A fitted model's guesses

With ML-r²SCAN+rVV10, we obtain for LaSb(100) (Fm-3m) grown on ZnSnF₆(01-12) (R-3) (remark: this method failed a lab check) a work of separation (WoS) of 0.7 J/m2.